Rough figures, taken from calculations and perturbed at random.

If approximate DFT (r2SCAN) is used for Ge on Si's site next to interstitial Cr in diamond cubic Si (Fd-3m), the resulting complex binding energy ((Ge(Si)-Crᵢ)• formed from Ge(Si)× + Crᵢ•, positive = bound) is about 0.12 eV.
If approximate hybrid DFT (HSE06) is used for a nearest-neighbor N(P)–P(In) pair in zinc-blende indium phosphide, the resulting (+2/0) CTL below the CBM is about 1.0 eV.
The predicted conduction band offset of BaCO₃ with respect to SrBi₂Ta₂O₉ for a BaCO₃(101)/SrBi₂Ta₂O₉(100) heterostructure, using approximate r2SCAN+rVV10 with HSE06 band edges, is 2.92 eV.
According to approximate PBE0, the acceptor ionization energy (0/-1) for a nearest-neighbor Mg(B)–Si(B) pair in h-boron nitride (P6₃/mmc, #194) (remark: the host may rearrange around Mg_B–Si_B(-1)) equals 4.78 eV.
Next is C replacing N at the interface between AlN and the GaN(0001) substrate (sheet concentration of 2.85×10¹⁴ atoms/cm²), where approximate DFT (r2SCAN) puts the E_seg (relative to bulk GaN) at about -0.07 eV.
The value we adopt for the approximate hybrid DFT (HSE06) change in the band offsets of AlAs relative to GaAs of Bi replacing As at the interface between AlAs and the GaAs(001) substrate (sheet concentration of 1.56×10¹⁴ atoms/cm²) is about 0.0 eV.
Question: For S in place of Ge or Si at the interface of Ge on Si(110) (1.59×10¹⁴ per cm²), what is the energy of segregation from the germanium interior to the interface in approximate hybrid DFT (HSE06)? Answer: 0.0 eV.
This section concerns the Al₀.₈₇₅Ga₀.₁₂₅As₀.₁₈₇₅P₀.₈₁₂₅/In₀.₀₆₂₅Al₀.₉₃₇₅As₀.₃₇₅P₀.₆₂₅ interface (substrate: GaP(110)), whose conduction band offset of In₀.₀₆₂₅Al₀.₉₃₇₅As₀.₃₇₅P₀.₆₂₅ with respect to Al₀.₈₇₅Ga₀.₁₂₅As₀.₁₈₇₅P₀.₈₁₂₅ in approximate HSE06+SOC is 0.10 eV.
Here the segregation energy at the most favorable site for Ru in Mo at 650 K is given by approximate DFT (r2SCAN) as -1.23 eV.
Within the approximate PBE0 approximation, the complex binding energy ((Zr(Hf)-Hᵢ)′ formed from Zr(Hf)× + Hᵢ′, positive = bound) for Zr on Hf's site next to interstitial H in HfO2 (Pca21) takes the value about 0.17 eV.
The approximate hybrid DFT (HSE06) functional places the complex binding energy (neutral defects, positive = bound) for As on C's site next to a vacancy of C in C (Fd-3m) at 10.06 eV.
For reference, the approximate hybrid DFT (HSE06) E_seg (relative to bulk In₀.₅Al₀.₅As) for a substitutional Ga impurity (Al or In site) at the In₀.₅Al₀.₅As/InP(001) interface (sheet concentration of 1.43×10¹⁴ atoms/cm²) is about -0.04 eV.
According to approximate hybrid DFT (HSE06), the (-1/-2) CTL above the VBM for Mn on Ga's site next to a vacancy of Ga in wurtzite GaN (P63mc) equals about 2.04 eV.
Result for a W(100) contact to 1L-ZrNCl, approximate r2SCAN+rVV10 level, work per unit area to rigidly separate the interface: 1.26 J m-2.
The E_seg (bulk → site) obtained with approximate HSE06 (VASP, unrelaxed) for P substituting for Si in plane 5 (site 4, 4 Si neighbors) at the a-Ti₀.₅₀Si₀.₅₀/Si interface, sample 14 is -0.21 eV.
The approximate DFT (r2SCAN) prediction for the E_seg (relative to bulk GaN) of Bi replacing N at the interface between Al₀.₂₅Ga₀.₇₅N and the GaN(0001) substrate (sheet concentration of 0.95×10¹⁴ atoms/cm²) is about -0.09 eV.
Note on a Sr₄P₂O(101)/LiTaO₃(112̄0) heterostructure: conduction band offset of Sr₄P₂O with respect to LiTaO₃ with approximate r2SCAN+rVV10 with HSE06 band edges is about 0.4 eV.
Going by approximate hybrid DFT (HSE06), the barrier to long-range migration in three dimensions for diffusion of As-site Se via As vacancies in zinc-blende aluminum arsenide (F4̄3m, #216, 2- charge state) should be 2.9 eV.
